Estimated by a model fitted to DFT

ML-estimated r²SCAN+rVV10 gives Cmmm BiTi8O7 (010) on a R-3m NaTmS2 (10-14) substrate (remark: this method failed a lab check: work of separation) a work of separation of 1.11 J/m².
ML-estimated r²SCAN+rVV10 predicts that P63/mmc PtSb (10-10) on a Pnma LaInO3 (100) substrate (remark: this method failed a lab check: work of separation) has a work of separation of 0.76 J/m².
ML-estimated r²SCAN+rVV10 gives P42/nmc Nb4O5(100) on P3221 SiO2(10-11) (remark: this method failed a lab check: work of separation) a work of separation of 2.84 J/m².
ML-estimated r²SCAN+rVV10 gives Fm-3m Fe3Al(100) on P6/mmm VB2(10-12) a work of separation of 5.21 J/m².
ML-estimated r²SCAN+rVV10 predicts that Fm-3m Ni (111) on a R-3m KErTe2 (10-11) substrate (remark: this method failed a lab check: work of separation) has a work of separation of 1.09 J/m².
ML-estimated r²SCAN+rVV10 predicts that Pm-3m NbRh3(111) on P63/mmc Nb2AlC(0001) has a work of separation of 5.47 J/m².
ML-estimated r²SCAN+rVV10 predicts that Pnma PtSi (011) on a Pmn21 AgCd2GaS4 (110) substrate (remark: this method failed a lab check: work of separation) has a work of separation of 1.25 J/m².
ML-estimated r²SCAN+rVV10 predicts that Pnnm CrB4 (100) on a Fm-3m ErSb (100) substrate has a work of separation of 2.62 J/m².